formula, space group, system, method, heat of solution from its element [eV]
tetragonal tin, "I41/amd, tetragonal", Al in dilute solid solution, ML-DFT (r2SCAN), 0.38
hexagonal scandium, "P63/mmc, hexagonal", Ni in dilute solid solution, ML-DFT (r2SCAN), 0.14